Surrogate-model predictions

Compound  Space group  System  Method  Remark  Result
wurtzite ZnO  P63mc  Fe on Zn's site next to interstitial H  surrogate HSE06  shallow levels aren't counted  (2+/+) level relative to the valence band maximum 1.03 eV
HfZrO4 (hafnium zirconium oxide)  Pc  Mg_Hf–Ta_Zr complex, chemically ordered alloy  estimated HSE06  -  pairing energy (Mg_Hf′′ + Ta_Zr′′′ -> (Mg_Hf-Ta_Zr)′′′′′, positive means attraction) -0.62 eV
h-BN  P63/mmc  Cd on B's site next to N on B's site  surrogate HSE06  -  pairing energy (neutral defects, positive means attraction) 2.47 eV
baddeleyite-type HfO2  -  C_Hf–Ni_i complex  ML-estimated HSE06  -  pairing energy (C_Hf′′′′ + Ni_i′ -> (C_Hf-Ni_i)′′′′′, positive means attraction) 2.57 eV
monoclinic ZrO2  P21/c  Be on Zr's site next to Mg on Zr's site  ML-HSE06  -  pairing energy (Be_Zr^{×} + Mg_Zr′′ -> (Be_Zr-Mg_Zr)′′, positive means attraction) 1 eV
bixbyite In2O3  -  Ca_In–Ti_In complex  surrogate HSE06  -  pairing energy (neutral defects, positive means attraction) 2.56 eV
zinc-blende SiC  -  Ag_C–In_C complex  ML-HSE06  shallow levels aren't counted  (+/0) level relative to the valence band maximum 1.02 eV
zinc-blende GaAs  F-43m  Sn on Ga's site next to interstitial Li  ML-predicted HSE06  shallow levels aren't counted  (2+/0) level relative to the valence band maximum 1.21 eV
α-Al2O3  -  Fe_Al–Nb_Al complex  ML-predicted HSE06  shallow levels aren't counted  (2+/+) level relative to the valence band maximum 2.98 eV
Ge  -  S_Ge–Li_i complex  estimated HSE06  -  pairing energy (neutral defects, positive means attraction) 0.61 eV
AlN (aluminum nitride)  -  As_N–Y_Al complex  ML-HSE06  -  pairing energy (As_N^{••} + Y_Al^{×} -> (As_N-Y_Al)^{••}, positive means attraction) 0.56 eV
bixbyite Y2O3  -  Co diffusing interstitially, 3+ charge state  estimated HSE06  -  migration barrier 1.7 eV